Approximate values from a learned model for possibly hypothetical materials (not simulated directly).

* NiNbB2 in Pnma, (031) face: ML-RPBE E_ads of OH (RPBE) -0.99 eV
* CuAu5 in Cmmm, (010) surface: an ML model of the study of adsorption in HSE06 (starting from r2SCAN's structures) HSE06 adsorption energy of H 0.17 eV
* Al3La in P6_3/mmc, (0001) face: an ML model of the study of adsorption in HSE06 (starting from r2SCAN's structures) HSE06 adsorption energy of H -0.50 eV
* Pt2Cr4N3 in P4/mmm, (110) face: ML-r2SCAN meta-GGA r2SCAN-calculated adsorption energy E_ads for H2O -0.67 eV